Surrogate-model predictions for materials that may not exist (not first-principles results)

crystal, space group, system, theory, remark, result
In2Si4GeIr4Pt6, Amm2, -, ML-r²SCAN, -, estimated band gap 0.00 eV
RuP2(010)/Cu2MgSiSe4(110), -, -, ML-r2SCAN+rVV10 with HSE06 band edges, -, band offset VBM(RuP2) − VBM(Cu2MgSiSe4) -0.14 eV
SeOCl2, "P21/c, No. 14", -, ML-HSE06, -, estimated band gap 4.27 eV
CsTl2VI6, "C2/m, No. 12", -, ML-r2SCAN+U+rVV10, -, estimated band gap 0.90 eV
LaFePt2, "P4/mmm, No. 123", -, ML-r²SCAN, -, shear elastic modulus 41.3 GPa
Mg-terminated KMgF3(001)/Al3Sc(111) interface, -, -, ML-r2SCAN+rVV10, this method failed a lab check, work of separation W_sep 0.50 J/m^2
interface of β-Al0.75In0.5Ga0.75O3 with β-Ga2O3 grown on β-Al0.25Ga1.75O3(010), -, -, an ML model of a dielectric-dependent hybrid + SOC, this method failed a lab check, band offset CBM(β-Ga2O3) − CBM(β-Al0.75In0.5Ga0.75O3) 0.07 eV
Zr6Re6NbSi5, "P-6, No. 174", -, ML-r²SCAN, -, bulk modulus K 215 GPa
(101)-oriented K2Li2GeO4 surface, "P-1, No. 2", from the bulk band edges, ML-HSE06, -, E_vac − E_VBM 5.07 eV
Os8Ga4Sn3Ge6, "C2/c, No. 15", temperature: 300, ML-r²SCAN, -, "Tr(κ_L)/3 of the isotopically pure material at 300 K (BTE, r2SCAN functional) 1.35 W/mK"
amorphous In60Ga28Zn12 oxide, -, -, ML-r2SCAN+rVV10, a learned potential made the glass, Young's modulus 108 GPa
CsYNiS3, "Pmc21, No. 26", -, ML-r²SCAN, -, estimated band gap 0.76 eV
(001)-oriented Er2PbO surface, "P4/nmm, No. 129", -, ML-RPBE, -, N adsorption energy (RPBE) 0.03 eV
Hf2V3Ga, "R-3m, No. 166", -, ML-r²SCAN, -, shear elastic modulus 55 GPa
(20-21)-oriented ordered Hf0.25Ti0.75 surface, "P6/mmm, No. 191", -, ML-r2SCAN+rVV10, -, surface energy 2.33 J/m^2
amorphous Ta82Ni18 oxide, -, -, ML-r²SCAN, a learned potential made the glass, zero-frequency dielectric constant 18.4
6H-SiC(000-1)–PtTe interface, -, -, ML-r2SCAN with HSE06 band edges, this method failed a lab check, n-type barrier height 1.30 eV
Ra3AcHf2Zr2O12, "Pn-3m, No. 224", "neutral V_O, O-rich limit", ML-r²SCAN, -, formation enthalpy 7.09 eV
monolayer Bi2Se3 on ZrN(100), -, -, ML-r2SCAN+rVV10 with HSE06 band edges, this method failed a lab check, n-type barrier height -0.89 eV
LaAu4In3, "R-3m, No. 166", -, ML-r²SCAN, -, plasma energy 5.11 eV
Sr3LiMg3In3Ag2Te9, "R3m, No. 160", -, ML-r2SCAN+rVV10, -, estimated band gap 0.85 eV
melt-quenched amorphous hafnium scandium oxide (Sc/(Hf+Sc) = 0.34), -, -, ML-r2SCAN with HSE06's shift, a learned potential made the glass; this method failed a lab check, estimated Tauc gap 5.45 eV
Fm-3m MnSe(100) on F-43m CuI(110), -, -, ML-r2SCAN+rVV10 with HSE06 band edges, -, band offset VBM(MnSe) − VBM(CuI) 0.20 eV
melt-quenched amorphous indium phosphorus oxide (In0.8P0.2O1.7), -, -, ML-r2SCAN+rVV10, a learned potential made the glass, ΔE_f -1.99 eV/atom